## CuScBaSe3 [Cmcm, No. 63]
ML-r2SCAN+rVV10 shifted to the HSE06 gap results
α_direct at λ = 589 nm: 0.7 per μm

## OsRb2Br4Cl2 [I4/mmm, No. 139]
ML-r2SCAN+rVV10 shifted to the HSE06 gap results
α_direct at λ = 589 nm: 0.1 per μm

## MoLiSr2O6 [P21/c, No. 14]
ML-r2SCAN shifted to the HSE06 gap results
α_direct at λ = 589 nm: 9.3 per μm

## Mo3RbCs2F12 [R-3m, No. 166]
ML-r2SCAN+U shifted to the HSE06 gap results
α_direct at λ = 589 nm: 0.0 per μm

## I12H8Br2N4Ni [Fdd2]
ML-r2SCAN+rVV10 shifted to the HSE06 gap results
α_direct at λ = 589 nm: 5.2 per μm

## C6H12O4Se [P21, No. 4]
ML-r2SCAN+rVV10 shifted to the HSE06 gap results
α_direct at λ = 589 nm: 0.0 per μm

## cobalt(III) phosphate [Cmcm, No. 63]
ML-r2SCAN shifted to the HSE06 gap results
α_direct at λ = 589 nm: 0.0 per μm

## Fe3MnTl4O10 [P21/c, No. 14]
ML-r2SCAN+U shifted to the HSE06 gap results
α_direct at λ = 589 nm: 0.1 per μm

## InGeNbO6 [P42nm, No. 102]
ML-r2SCAN shifted to the HSE06 gap results
α_direct at λ = 589 nm: 0.0 per μm

## Ca2Li3SrP3 [C2221, No. 20]
ML-r2SCAN+rVV10 shifted to the HSE06 gap results
α_direct at λ = 589 nm: 0.3 per μm

## VBe3O4 [Pm-3m, No. 221]
ML-r2SCAN+U shifted to the HSE06 gap results
α_direct at λ = 589 nm: 0.0 per μm

## K2Ba2B10O17(OH)2 [P1]
ML-r2SCAN shifted to the HSE06 gap results
α_direct at λ = 589 nm: 0.0 per μm

## NpMg2RbS5 [Immm, No. 71]
ML-r2SCAN+rVV10 shifted to the HSE06 gap results
α_direct at λ = 589 nm: 7.8 per μm

## Hg26H36N2O6P2 [P-1, No. 2]
ML-r2SCAN+rVV10 shifted to the HSE06 gap results
α_direct at λ = 589 nm: 3.9 per μm

## MoErO4Cl [C2/m, No. 12]
ML-r2SCAN shifted to the HSE06 gap results
α_direct at λ = 589 nm: 0.0 per μm

## ScGeO2(BO3) [P21/c]
ML-r2SCAN shifted to the HSE06 gap results
α_direct at λ = 589 nm: 0.0 per μm